{"formula": "In0.8125Ga0.1875As0.875Sb0.125/InxAl1−xSb (x = 0.1875) heterojunction (substrate: InAs(001))", "xc": "ML-HSE06 + SOC", "remark": "this method failed a lab check", "valence band discontinuity ΔE_v (positive if higher in the first layer) [eV]": -0.22}
{"formula": "In0.0625Al0.75Ga0.1875Sb/Al0.3125Ga0.6875P0.125Sb0.875 heterojunction (substrate: GaSb(110))", "xc": "ML-HSE06 + SOC", "remark": "this method failed a lab check", "valence band discontinuity ΔE_v (positive if higher in the first layer) [eV]": -0.09}
{"formula": "Ag(001) on Mo-ended Mo3Si(001) (A15 structure)", "xc": "ML-r²SCAN+rVV10", "remark": "this method failed a lab check", "interfacial cleavage energy [J/m^2]": 2.50}
{"formula": "Pd14AuTe", "sg": "Amm2", "xc": "ML-r2SCAN", "estimated E_gap [eV]": 0.00}
{"formula": "Mg6NP3", "sg": "Ia-3", "case": "pair of Mg_N and N_Mg antisite defects, charge: 0", "xc": "ML-r2SCAN", "E_f (close antisite pair) [eV]": 6.29}
{"formula": "F-43m ZnSe(110) on Cmcm Ca3VN3(100)", "xc": "ML-r²SCAN+rVV10 with HSE06 band edges", "valence band discontinuity ΔE_v (positive if higher in the film) [eV]": -1.30}
{"formula": "Ba4SrSn5Pd3O21", "sg": "P21", "xc": "ML-HSE06", "estimated E_gap [eV]": 2.64}
{"formula": "MgCr2O5", "sg": "Pmmn", "case": "(101) surface", "xc": "ML-r²SCAN+U", "ionization potential [eV]": 5.93}
{"formula": "AgScW2O8", "sg": "C2/c", "xc": "ML-r2SCAN", "remark": "without LO-TO splitting", "top zone-centre optical mode [1/cm]": 915}
{"formula": "Ba7Cu3H17(10-10) surface", "sg": "P31c", "xc": "ML-r2SCAN", "specific surface energy [J/m^2]": 0.48}
{"formula": "B3IO9Sr5", "sg": "P21", "xc": "ML-r2SCAN", "modulus of elasticity in shear [GPa]": 28.7}
{"formula": "Bi2Li4Ra(01-15) surface", "sg": "R-3m", "case": "from the bulk band edges", "xc": "ML-HSE06", "ionization potential [eV]": 3.46}